Estimates from a network trained on simulations

## NdCa$_2$Rb$_3$Sb$_2$O$_{10}$ [R3, rhombohedral]
ML-r2SCAN shifted to the HSE06 gap results
direct absorption edge (α = 10 μm⁻¹): 5.6 eV

## Cs2RbScF6 [Fm-3m]
ML-r2SCAN shifted to the HSE06 gap results
direct absorption edge (α = 10 μm⁻¹): 9.6 eV

## In$_2$Na$_2$Sb$_3$ [Cm, monoclinic]
ML-r2SCAN+rVV10 shifted to the HSE06 gap results
direct absorption edge (α = 10 μm⁻¹): 1.5 eV

## Np$_8$Ca$_3$Sr$_9$O$_{40}$ [C2/m, monoclinic]
ML-r2SCAN shifted to the HSE06 gap results
direct absorption edge (α = 10 μm⁻¹): 3.6 eV

## HgPo(PSe4)2 [C2/m]
ML-r2SCAN shifted to the HSE06 gap results
direct absorption edge (α = 10 μm⁻¹): 2.2 eV

## TlUI$_2$Br$_4$ [C2/c, monoclinic]
ML-r2SCAN+rVV10 shifted to the HSE06 gap results
direct absorption edge (α = 10 μm⁻¹): 2.4 eV

## TlSeO$_3$F [C2, monoclinic]
ML-r2SCAN shifted to the HSE06 gap + spin-orbit coupling results
direct absorption edge (α = 10 μm⁻¹): 5.0 eV

## ULi$_2$Te$_2$Se$_2$ [C2/m, monoclinic]
ML-r2SCAN shifted to the HSE06 gap results
direct absorption edge (α = 10 μm⁻¹): 1.5 eV

## Mo$_2$Sn$_2$In$_2$Ca$_5$O$_{16}$ [P$\bar{1}$, triclinic]
ML-r2SCAN shifted to the HSE06 gap results
direct absorption edge (α = 10 μm⁻¹): 2.7 eV

## C$_{14}$H$_8$Cl$_5$O$_3$PSe [P$\bar{1}$, triclinic]
ML-r2SCAN+rVV10 shifted to the HSE06 gap results
direct absorption edge (α = 10 μm⁻¹): 4.2 eV

## KBe4VSiN6 [Pc]
ML-r2SCAN shifted to the HSE06 gap results
direct absorption edge (α = 10 μm⁻¹): 3.7 eV

## AuMgRb$_2$As [Cmcm, orthorhombic]
ML-r2SCAN shifted to the HSE06 gap results
direct absorption edge (α = 10 μm⁻¹): 1.6 eV

## CsKAs$_2$O$_6$ [C2/c, monoclinic]
ML-r2SCAN shifted to the HSE06 gap results
direct absorption edge (α = 10 μm⁻¹): 6.5 eV

## BiZnNaI$_6$ [C2/m, monoclinic]
ML-r2SCAN shifted to the HSE06 gap + spin-orbit coupling results
direct absorption edge (α = 10 μm⁻¹): 2.5 eV

## Hf$_2$ON$_2$ [P1, triclinic]
ML-r2SCAN shifted to the HSE06 gap results
direct absorption edge (α = 10 μm⁻¹): 3.9 eV

## TiMgSbAsO$_8$ [Cmmm, orthorhombic]
ML-r2SCAN shifted to the HSE06 gap results
direct absorption edge (α = 10 μm⁻¹): 4.7 eV

## Rb3MoO4F [Pnma, orthorhombic]
ML-r2SCAN shifted to the HSE06 gap results
direct absorption edge (α = 10 μm⁻¹): 6.4 eV

## In$_2$Zn$_2$CaN$_4$ [Cm, monoclinic]
ML-r2SCAN shifted to the HSE06 gap results
direct absorption edge (α = 10 μm⁻¹): 2.4 eV

## Tl$_2$NaC$_9$O$_{12}$ [C2, monoclinic]
ML-r2SCAN shifted to the HSE06 gap + spin-orbit coupling results
direct absorption edge (α = 10 μm⁻¹): 3.4 eV

## Ti2NiPdSn2 [Pm]
ML-r2SCAN shifted to the HSE06 gap + spin-orbit coupling results
direct absorption edge (α = 10 μm⁻¹): 1.3 eV

## ZnPm$_3$Na$_3$I$_{14}$ [C2/c, monoclinic]
ML-r2SCAN+rVV10 shifted to the HSE06 gap results
direct absorption edge (α = 10 μm⁻¹): 3.8 eV

## Sm$_2$CoSe$_2$O$_{14}$Te$_2$ [P$\bar{1}$, triclinic]
ML-r2SCAN+U shifted to the HSE06 gap results
direct absorption edge (α = 10 μm⁻¹): 5.7 eV

## Sr$_3$Ra$_3$I$_2$BrN$_3$ [P$\bar{1}$, triclinic]
ML-r2SCAN+rVV10 shifted to the HSE06 gap results
direct absorption edge (α = 10 μm⁻¹): 3.3 eV

## HgRbNaCl$_4$ [P2$_1$/m, monoclinic]
ML-r2SCAN+rVV10 shifted to the HSE06 gap results
direct absorption edge (α = 10 μm⁻¹): 4.7 eV